amorphous HfTiBNbOx (Hf:Ti:B:Nb = 28:28:25:19) by ML-r²SCAN+rVV10 (remark: a learned potential made the glass) -> ΔE_f -3.1 eV per atom
amorphous Co–Ta–B (79 at.% Co, 5 at.% Ta and 16 at.% B) by ML-r2SCAN meta-GGA (remark: a learned potential made the glass) -> ΔE_f 0.0 eV per atom